hexagonal Zn7Ag7Pt2Rh2 in P-62m by ML-r2SCAN meta-GGA -> reflectivity at 633 nm 65.0 %
orthorhombic PtAu5In2 in Pbam by ML-r2SCAN meta-GGA -> reflectivity at 633 nm 63.4 %
TiAl2Cu6SiPd8 in I-4m2 by ML-r2SCAN meta-GGA -> reflectivity at 633 nm 62.2 %
hexagonal LaBP in P-6m2 by ML-r2SCAN meta-GGA -> reflectivity at 633 nm 38.0 %
orthorhombic Ca2VAs5Pd2 in Fmm2 by ML-r2SCAN meta-GGA -> reflectivity at 633 nm 48.4 %
rhombohedral Y8In2Ir3Au3 in R-3m by ML-r2SCAN meta-GGA -> reflectivity at 633 nm 46.4 %
orthorhombic Ga5Mo5O2F8 in Cmcm by ML-r2SCAN meta-GGA -> reflectivity at 633 nm 36.0 %
cubic Ag2In in Fd-3m by ML-r2SCAN meta-GGA -> reflectivity at 633 nm 78.0 %